Estimates, from a fitted model

Columns: ML-estimated band gap [eV]; ML-estimated incompressibility [gigapascals]; ML-estimated melting point T_m [K]; ML-estimated thermal conductivity [W/(m K)]; ML-estimated Debye temperature [K]
Al7 P4 Sb3 = 1.8, 75, 1600, 17.0, 382
In₀.₂₅Ga₁.₇₅HgSe₄ = 1.9, 39.7, 1200, 1.12, 202
Ge₀.₀₂Pb₀.₉₈Se = 0.23, 52, 1300, 1.57, 165
Ga₀.₄₁Al₀.₅₉P = 2.4, 88, 1900, 28.3, 475
La1 Se2 Tl1 (R3̄m, No. 166) = 1.9, 35.9, 1500, 1.12, 171
RbB0.9Au0.1F4 = 4.1, 16.8, 570, 1.41, 210
Mg₀.₈₆Cd₀.₁₄O = 5.5, 151, 2400, 7.1, 733
Sm2Sn2WO9 = 3.3, 133, 1700, 1.97, 382
Ba1 Eu2 O14 Te5 = 2.5, 54, 1200, 1.43, 266
Cs5NCl2 = 1.4, 12.5, 690, 0.478, 101
Ba2Ga2Se5 = 2.4, 37.7, 1300, 0.75, 200
Dy₀.₁VBi₀.₉O₄ = 2.7, 80, 1200, 1.64, 315
Ba3Sc0.9MnSb0.1Se6 = 1.5, 46.1, 1500, 0.80, 210
Al1 Cl6 Li2 Rb1 = 7.4, 17.9, 670, 0.74, 232
KBr₀.₈I₀.₂ = 6.5, 14.5, 980, 2.18, 157
Fe₀.₄Ba₀.₃Sr₀.₁₅Cd₀.₁₅MoO₄ = 2.0, 64, 1300, 1.74, 325